At the ML-HSE level, Ti on Al's site in BaAl(BO3)F2 (P-62c) (remark: further charges may be stable) shows an E_CBM - E(0/-) of 1.83 eV. At the ML-r²SCAN+rVV10 with HSE06 band edges level, a Sn_Bi center in BaMg2Bi2 (P-3m1) (remark: further charges may be stable) shows an E_CBM - E(0/-) of 1.04 eV. According to ML-HSE, a V_N center in BaMg2N2 (P3m1) (remark: further charges may be stable) has an E_CBM - E(0/-) of 0.01 eV. At the ML-HSE level, a N_O center in CaAs2O6 (P-31m) (remark: further charges may be stable) shows an E_CBM - E(0/-) of 2.59 eV. According to ML-r²SCAN with HSE06 band edges, interstitial H in BN (F-43m) (remark: further charges may be stable) has an E_CBM - E(0/-) of 1.49 eV. At the ML-DD-RSH-CAM level, a N_S center in gallium(II) sulfide (R3m) (remark: further charges may be stable) shows an E_CBM - E(0/-) of 1.99 eV. At the ML-r²SCAN with HSE06 band edges level, an Al_Ge center in Ag2CdGeS4 (Pmn21) (remark: further charges may be stable) shows an E_CBM - E(0/-) of 1.63 eV. According to ML-r²SCAN with HSE06 band edges, an Al_Si center in cubic magnesium silicide (remark: further charges may be stable) has an E_CBM - E(0/-) of 0.46 eV. At the ML-r²SCAN with HSE06 band edges level, a Cd_Be center in beryllium oxide (P63mc) (remark: further charges may be stable) shows an E_CBM - E(0/-) of 1.92 eV. According to ML-r²SCAN+rVV10 with HSE06 band edges, a Sn_Sb center in ScSbS3 (P21/m) (remark: further charges may be stable) has an E_CBM - E(0/-) of 1.10 eV. According to ML-r²SCAN+rVV10 with HSE06 band edges, a N_Te center in Mg4Te3S (P-43m) (remark: further charges may be stable) has an E_CBM - E(0/-) of 2.64 eV. At the ML-r²SCAN with HSE06 band edges level, Si on V's site in K3VO3S (P21/m) (remark: further charges may be stable) shows an E_CBM - E(0/-) of 3.20 eV. At the ML-HSE level, a W_Sb center in SrAl2Sb2O7 (R32) (remark: further charges may be stable) shows an E_CBM - E(0/-) of 0.34 eV. At the ML-HSE level, a Sn_Sb center in In3AlSb4 (P-43m) (remark: further charges may be stable) shows an E_CBM - E(0/-) of 0.80 eV. According to ML-r²SCAN with HSE06 band edges, a V_Mn center in CsMnSe2 (C2/c) (remark: further charges may be stable) has an E_CBM - E(0/-) of 0.95 eV. At the ML-HSE level, a Ni_In center in AgInSSe (P-1) (remark: further charges may be stable) shows an E_CBM - E(0/-) of 0.93 eV. At the ML-HSE level, a V_S center in AgGaSSe (Cc) (remark: further charges may be stable) shows an E_CBM - E(0/-) of 0.29 eV. According to ML-DD-RSH-CAM, Fe on Zn's site in ZnGa2SnAs4 (I-42m) (remark: further charges may be stable) has an E_CBM - E(0/-) of 0.02 eV. At the ML-r²SCAN with HSE06 band edges level, Mg on La's site in LaCuTeS (P21/c) (remark: further charges may be stable) shows an E_CBM - E(0/-) of 1.04 eV. At the ML-HSE level, a Li_Ca center in Ca3Cu2Cd2As4 (P-3m1) (remark: further charges may be stable) shows an E_CBM - E(0/-) of 0.71 eV. According to ML-HSE, a N_O center in Bi3(MoO6)(BO3) (P63) (remark: further charges may be stable) has an E_CBM - E(0/-) of 2.47 eV. According to ML-r²SCAN with HSE06 band edges, a Ga_Si center in chalcopyrite cadmium silicon phosphide (remark: further charges may be stable) has an E_CBM - E(0/-) of 1.95 eV. According to ML-DD-RSH-CAM, a V_Ag center in TlAgZn2As2S6 (I-42m) (remark: further charges may be stable) has an E_CBM - E(0/-) of 2.35 eV. At the ML-r²SCAN with HSE06 band edges level, a V_Na center in Na4NpTa3S12 (R-3m) (remark: further charges may be stable) shows an E_CBM - E(0/-) of 1.12 eV.